{"formula": "amorphous Co oxide", "xc": "ML-r2SCAN+rVV10", "remark": "a learned potential made the glass", "energy of formation ΔE_f [eV/atom]": -1.50}
{"formula": "amorphous Hf14.9Sn11.7W5.1O68.4", "xc": "ML-r2SCAN+rVV10", "remark": "a learned potential made the glass", "energy of formation ΔE_f [eV/atom]": -2.71}
{"formula": "amorphous Hf16Si10.3Zr7O66.7", "xc": "ML-r2SCAN+rVV10", "remark": "a learned potential made the glass", "energy of formation ΔE_f [eV/atom]": -3.45}
{"formula": "amorphous Zn14.4Ge10W6.6Al5.9O63.1", "xc": "ML-r2SCAN+rVV10", "remark": "a learned potential made the glass", "energy of formation ΔE_f [eV/atom]": -2.04}
{"formula": "amorphous cobalt-tungsten-boron (44 at.% Co, 42 at.% W and 14 at.% B)", "xc": "ML-DFT (r2SCAN)", "remark": "a learned potential made the glass", "energy of formation ΔE_f [eV/atom]": 0.20}
{"formula": "amorphous Fe93Ta7 oxide", "xc": "ML-r2SCAN+rVV10", "remark": "a learned potential made the glass", "energy of formation ΔE_f [eV/atom]": -2.12}
{"formula": "amorphous cobalt-chromium-boron (78 at.% Co, 4 at.% Cr and 18 at.% B)", "xc": "ML-DFT (r2SCAN)", "remark": "a learned potential made the glass", "energy of formation ΔE_f [eV/atom]": 0.07}
{"formula": "amorphous Al29.3W5.4P1.4O63.8", "xc": "ML-r2SCAN+rVV10", "remark": "a learned potential made the glass", "energy of formation ΔE_f [eV/atom]": -2.96}
{"formula": "amorphous Hf68Y25Ni7 oxide", "xc": "ML-r2SCAN+rVV10", "remark": "a learned potential made the glass", "energy of formation ΔE_f [eV/atom]": -3.70}
{"formula": "amorphous molybdenum-tungsten-titanium-boron (29 at.% Mo, 22 at.% W, 11 at.% Ti and 38 at.% B)", "xc": "ML-DFT (r2SCAN)", "remark": "a learned potential made the glass", "energy of formation ΔE_f [eV/atom]": -0.12}
{"formula": "amorphous Si27.4Al3.4B2.4Zr1O65.7", "xc": "ML-r2SCAN+rVV10", "remark": "a learned potential made the glass", "energy of formation ΔE_f [eV/atom]": -2.97}
{"formula": "amorphous B₀.₅₉Si₀.₄₁O₁.₄₂N₀.₁₉", "xc": "ML-r2SCAN+rVV10", "remark": "a learned potential made the glass", "energy of formation ΔE_f [eV/atom]": -2.46}